Estimated by a model fitted to DFT

When a Cr interstitial next to a Ge self-interstitial in argutite (GeO2) is calculated with estimated HSE06, the binding energy of the complex (Cr_{i}^{3+} + Ge_{i}^{4+} ⇌ (Cr_{i}–Ge_{i})^{7+}, positive if bound) is -2.76 eV.
When As replacing Si next to Ca replacing Si in α-quartz SiO2 is calculated with ML-estimated HSE06, the binding energy of the complex (neutral defects, positive if bound) is 3.96 eV.
We ran ML-estimated r²SCAN on He_{i} diffusion in β-Ga2O3 (2+ charge state) and found that its migration barrier is 0.72 eV.
When P replacing O next to a F interstitial in rutile SnO2 [#136] is calculated with ML-estimated HSE06, the binding energy of the complex (EF at the CBM, positive if bound) is -0.03 eV.
We ran ML-estimated HSE06 on Mn replacing Al next to an Al monovacancy in θ-Al2O3 (remark: shallow levels aren't counted) and found that its (3-/4-) charge transition level above the VBM is 4.84 eV.
We ran ML-predicted HSE06 on Lu_{i} diffusion in zincblende ZnTe (1+ charge state) and found that its migration barrier is 1.36 eV.
When interstitial F next to interstitial K in diamond-cubic Ge [Fd-3m] is calculated with ML-HSE06, the binding energy of the complex (F_{i}^{-} + K_{i}^{+} ⇌ (F_{i}–K_{i})^{0}, positive if bound) is 0.58 eV.
When N replacing O next to Sn replacing Hf in monoclinic HfO2 is calculated with estimated HSE06, the binding energy of the complex (N_{O}^{-} + Sn_{Hf}^{0} ⇌ (N_{O}–Sn_{Hf})^{-}, positive if bound) is 0.3 eV.